compound, functional, remark, work of separation [J/m²]
Re(0001)/NaTaO3(001) (orthorhombic perovskite structure), ML-r2SCAN+rVV10, this method failed a lab check, 1.41
Cd(0001) on HfO2(111) (baddeleyite structure), ML-r2SCAN+rVV10, this method failed a lab check, 0.53